# Predictions of a model fitted to DFT for real and hypothetical materials

C₂Nb₃SiSn₃Zr₆ (I4/mmm) by ML-r²SCAN => interband ε_2 at 1.5 eV 21.9
LaPt₄Ti (F4̄3m) by ML-r²SCAN => interband ε_2 at 1.5 eV 32.6
Pt₂Sr (Pnma) by ML-r²SCAN+rVV10 => interband ε_2 at 1.5 eV 22.6
Ga₁₂RuSc₄ (Im3̄m) by ML-r²SCAN => interband ε_2 at 1.5 eV 26.0